crystal	symmetry	method	result
Mo2FeAs5O15	C2/m	ML-GW (G₀W₀@r²SCAN)	predicted band gap 2.78 eV
W8Nb3Ti6C12	R-3m	ML-PBEsol	shear modulus 184 GPa